Properties predicted by machine learning for materials that may not exist (not calculations)

Ir(111)/Sn-terminated 211 MAX-type Zr2SnC(0001) was studied in ML-r²SCAN+rVV10 (remark: this method failed a lab check), where its reversible work per unit area to separate the interface into two free surfaces equals 3.62 J/m2. Ba0.5Pb0.5Zr0.25Ti0.75O3/CaZrO3 on Sr0.5Pb0.5Zr0.25Ti0.75O3(001) was studied in an ML model of a dielectric-dependent hybrid + SOC (remark: this method failed a lab check), where its conduction-band edge of the second layer above that of the first layer equals 2.38 eV. La in dilute solid solution in Ag was studied in ML-DFT-r2SCAN, where its dissolution energy from the elemental solute equals 0.04 eV. Within ML-r²SCAN+rVV10 with HSE06 band edges, TeO3(11-20) (R-3c) on a FeSi(100) (P2_13) substrate is found to have a valence-band edge of the film above that of the substrate of -2.51 eV. Within ML-DFT-r2SCAN, Cu2MgGeSe4 in P2/c is found to have a hole mass of 0.80 mₑ. Within ML-r²SCAN+rVV10, Ba2GaTiS5 in Cmc2_1, No. 36 is found to have a hole mass of 11.7 mₑ. Within ML-DD-RSH-CAM with spin-orbit coupling, Ba20Sr3CaTe8O48 in Pmn2_1, No. 31 is found to have a predicted band gap E_g of 5.98 eV. Within ML-DFT-r2SCAN, Co5Sb2 in P6_3cm, No. 185 is found to have a ħω_p of 2.50 eV. InGaSe3 in P6_1, No. 169 was studied in ML-DFT-r2SCAN, where its G equals 17.2 GPa. A neutral missing Ni atom in YNiPd2 in Cmcm, No. 63 (in the nickel-rich limit) was studied in ML-DFT-r2SCAN, where its formation energy equals 0.58 eV. amorphous Se67Y33 oxide was studied in ML-r²SCAN+rVV10 (remark: a learned potential made the glass), where its per-atom formation energy equals -1.93 eV atom⁻¹. Sc2OsPb in P4/mmm, No. 123 was studied in ML-r²SCAN+rVV10, where its predicted band gap E_g equals 0.00 eV.